# A fitted model's guesses for possibly hypothetical materials (not simulated directly)

Crystal	Symmetry	Case	Theory	Remark	Result
AlAs/In₀.₁₂₅Ga₀.₈₇₅As heterojunction, pseudomorphic on InP(001)	-	-	ML-HSE06 + spin-orbit coupling	this method failed a lab check	hole barrier from the first layer into the second -0.5 eV
rhombohedral MnCr₃Ag₂S₈	No. 166	-	ML-r2SCAN	without LO-TO splitting	highest zone-center phonon 372 cm-1
Sr3SbP	Pnma	-	ML-HSE06	-	predicted band gap 1.6 eV
amorphous As67Sb7Si26	-	-	ML-r2SCAN with HSE06's shift	a learned potential made the glass; this method failed a lab check	predicted Tauc gap 0.9 eV
orthorhombic CdLiPO₄	No. 63	-	ML-HSE06	-	predicted band gap 4.6 eV
monoclinic GaHgCuS₃	No. 4	-	ML-r2SCAN	-	formation energy -0.5 eV/atom
Cu₃Al(100) deposited on B₆O(0001)	-	-	ML-r2SCAN+rVV10 with HSE06 band edges	this method failed a lab check	electron barrier 0.3 eV
orthorhombic Ni₂Sc₅Te₂	No. 62	-	ML-r2SCAN	-	formation energy -0.8 eV/atom
silicon titanium aluminum oxynitride glass (Ti/(Si+Ti+Al) = 0.12, Al/(Si+Ti+Al) = 0.04, N/(N+O) = 0.19)	-	-	an ML model of a learned potential	-	density 2.5 g/cm³
rhombohedral Co₃Ni₅O₁₆(0001) surface	No. 166	-	ML-r2SCAN	-	work function 7.1 eV
trigonal Al₂CuRh₃	No. 164	-	ML-r2SCAN	-	plasma frequency 5.2 eV
Cs2W2O7	P21/c	-	ML-r2SCAN+U	-	bulk modulus 55 GPa
tetragonal Sn	No. 141	isolated Fe impurity	ML-r2SCAN	-	heat of solution from its element 1.4 eV
C5H9BrO2	P212121	-	ML-r2SCAN+rVV10	-	predicted band gap 5.1 eV
tetragonal InPd₅Si	No. 123	-	ML-r2SCAN	-	bulk modulus 166 GPa
magnesium silicon lanthanum oxynitride glass (Si/(Mg+Si+La) = 0.36, La/(Mg+Si+La) = 0.1, N/(N+O) = 0.2)	-	-	ML-r2SCAN	a learned potential made the glass	formation energy -2.6 eV/atom
amorphous La72Y17Al11 oxynitride with 63% N	-	-	ML-r2SCAN	a learned potential made the glass	static dielectric constant 27
monoclinic ZrGa₂MgN₄	No. 7	-	ML-r2SCAN	-	predicted band gap 3.1 eV
AgHg2GaS4	I-42m	Sr on Ag's site	ML-r2SCAN with HSE06 band edges	further charges may be stable	transition level above valence band (+1/0) 1.2 eV
monoclinic Ce₃La₂CaBa₂O₁₂	No. 7	-	ML-HSE06	-	predicted band gap 4.2 eV
LiSc3Ag2Te2S4	P-3m1	neutral Ag vacancy, Ag-rich	ML-r2SCAN+rVV10	-	formation energy -0.1 eV
orthorhombic HgAgSeBr	No. 51	Brᵢ center	ML-r2SCAN+rVV10 with HSE06 band edges	further charges may be stable	transition level above valence band (0/-1) 0.9 eV
Ag(001) on YF3(111) (β-YF3 structure)	-	-	ML-r2SCAN+rVV10 with HSE06 band edges	-	electron barrier 4.1 eV
TiSi26C27	P-4n2	-	ML-r2SCAN	-	shear modulus 196 GPa
YScO2(O2)	P21/m	(012) surface	ML-RPBE	-	adsorption energy of CO by RPBE -0.6 eV
monolayer PtTe2 on Ni(100)	-	-	ML-r2SCAN+rVV10 with HSE06 band edges	this method failed a lab check	electron barrier 1.0 eV
Fm-3m Cu(111) on Pm-3m TmTl(100), fit 3	-	-	ML-r2SCAN+rVV10	this method failed a lab check	work of separation 3.1 J/m²
PdTe₂ contact to single-layer PbI₂	-	-	ML-r2SCAN+rVV10 with HSE06 band edges	this method failed a lab check	electron barrier 0.5 eV
orthorhombic HfEr₂S₅	No. 62	Ce_Er center, under the most favorable growth conditions for the defect	ML-r2SCAN with HSE06 band edges	further charges may be stable	formation energy with Fermi level in mid gap 0.2 eV
trigonal Sn₃P₂O₄	No. 143	-	ML-r2SCAN	-	electron effective mass 0.6 m_e
monoclinic ZrGe₃O₈	No. 3	carriers: both	ML-HSE06 with spin-orbit coupling where it matters, averaged at 300 K, over all directions	-	mean hole mass in HSE06 3 mₑ
SrZnH6	P-1	-	ML-r2SCAN	-	bulk modulus 29 GPa